compound; theory; remark; εs
a-YOxNy (N/(N+O) = 0.5); ML-DFT (r2SCAN); a learned potential made the glass; 20.8
a-Ge28Se9Si7Te56; ML-DFT (r2SCAN); a learned potential made the glass; 20.0
a-As35Ge7Se58; ML-DFT (r2SCAN); a learned potential made the glass; 10.4
a-Ge40S26Se15Te19; ML-DFT (r2SCAN); a learned potential made the glass; 14.5
a-Y0.58Mg0.42OxNy (N/(N+O) = 0.43); ML-DFT (r2SCAN); a learned potential made the glass; 18.3
a-Ti0.47Si0.45Sn0.08OxNy (N/(N+O) = 0.34); ML-DFT (r2SCAN); a learned potential made the glass; 15.3
a-Al0.59Zr0.28Ti0.13O1.705; ML-DFT (r2SCAN); a learned potential made the glass; 14.7
a-Zr0.82Mg0.18O1.82; ML-DFT (r2SCAN); a learned potential made the glass; 22.4